A fitted model's guesses for known or invented materials (not calculations).

We ran ML-r2SCAN on amorphous Ge16Te65Se19 (remark: a learned potential made the glass) and found that its static relative permittivity is 23.8. When amorphous Nb52Pb48 oxide is calculated with ML-r2SCAN (remark: a learned potential made the glass), the static relative permittivity is 24.2. When amorphous Zr43Ta31Hf18Lu8 oxide is calculated with ML-r2SCAN (remark: a learned potential made the glass), the static relative permittivity is 20.6. We ran ML-r2SCAN on melt-quenched amorphous Sb-S-Ge-Se (36 at.% S, 15 at.% Ge and 11 at.% Se, balance Sb) (remark: a learned potential made the glass) and found that its static relative permittivity is 20.1. When melt-quenched amorphous IGZO (In:Zn:Ga = 60:23:17) is calculated with ML-r2SCAN (remark: a learned potential made the glass), the static relative permittivity is 14.9. When melt-quenched amorphous aluminum tungsten hafnium oxide (W/(Al+W+Hf) = 0.27, Hf/(Al+W+Hf) = 0.19) is calculated with ML-r2SCAN (remark: a learned potential made the glass), the static relative permittivity is 10.4. When melt-quenched amorphous Se-Si-Ta (39 at.% Si and 20 at.% Ta, balance Se) is calculated with ML-r2SCAN (remark: a learned potential made the glass), the static relative permittivity is 12.4. We ran ML-r2SCAN on melt-quenched amorphous Si-Sb-S (39 at.% Sb and 16 at.% S, balance Si) (remark: a learned potential made the glass) and found that its static relative permittivity is 19.7.